Estimates from a network trained on simulations (not simulated directly):

According to ML-DFT (r2SCAN), LaSi on GaAs(001) has a specific interfacial energy of -0.8 J/m².

According to ML-hybrid DFT (HSE06), hexagonal Ti2Mg3Ba6O13 (P-6m2) has a predicted electronic band gap of 3.9 eV.

At the ML-DFT (r2SCAN) level, triclinic Au2Cu5Zn15Sr (P1) shows an ωp of 5.0 eV.

At the ML-r2SCAN+rVV10 with HSE06 band edges level, an Al(001) coating on rock salt-structured NaCl(110) shows an n-type Schottky barrier of 2.7 eV.

At the ML-r2SCAN+U and HSE06 level, hexagonal Ba(NO2)2·H2O (P6_5) shows an electronic contribution to the dielectric constant of 2.5.

According to ML-DFT (r2SCAN), a (010)-oriented surface of orthorhombic CeSc3Se2 (Cmc2_1) has a work function Φ of 3.2 eV.

At the ML-DFT (r2SCAN) level, orthorhombic VMgK2Ge2 (Pccm) shows a predicted electronic band gap of 0.0 eV.

At the ML-hybrid DFT (HSE06) level, monoclinic CoRb3S3 (C2/m) shows a predicted electronic band gap of 2.1 eV.

At the ML-DFT (r2SCAN) level, tetragonal Cu6Ti3Rb4Ge2S18F6 (I-42m) shows a bulk modulus B of 24 GPa.

At the ML-DFT (r2SCAN) level, crystalline MoSn on amorphous HfO2 (remark: a learned potential made the glass; this method failed a lab check) shows an effective work function of the metal on the dielectric of 4.2 eV.

According to ML-DFT (r2SCAN), Pt3Sn/H-terminated diamond(100) has a specific interfacial energy of 1.5 J/m².

At the ML-r2SCAN with HSE06 band edges level, CaPb3/SiGe(110) (remark: this method failed a lab check) shows an n-type Schottky barrier of 0.8 eV.

At the ML-hybrid DFT (HSE06) level, monoclinic AcV2Zr3As6 (C2/m) shows a predicted electronic band gap of 0.0 eV.

According to ML-r2SCAN+rVV10, a (10-10)-oriented surface of hexagonal Cs2Sb3As3Te (P6_3mc) has a γ_surf of 0.4 J/m².

According to ML-r2SCAN with HSE06 band edges, the point defect V_Nb in monoclinic Nb3AgN8 (P2_1/c) (under the most favorable growth conditions for the defect) (remark: further charges may be stable) has an E_form (EF at midgap) of 3.5 eV.

At the ML-r2SCAN+rVV10 level, the P4bm Ba2TiSi2O8(100)/P6_3/mmc WS2(0001) interface (remark: this method failed a lab check) shows a W_sep of 0.3 J/m².